compound, space group, method, r2SCAN-calculated gap in the absence of spin-orbit effects [eV]
LaNaSiO4, Pnma, ML-r²SCAN, 5.04
Fe6Si3H7O4F, C2/c, ML-r²SCAN, 0.55
In2Ba3F12, P1, ML-r²SCAN, 5.49
Ni3Cs2Se2S2, Cc, ML-r²SCAN, 0.67
C14H15PtClN3O3, P-1, ML-r²SCAN, 1.95
C8Cl7ZnF4O2Si, P-1, ML-r²SCAN, 2.66
ThPbAg2Se4, P2/m, ML-r²SCAN, 0.99
C15H12W2O4S, Pm, ML-r²SCAN, 2.20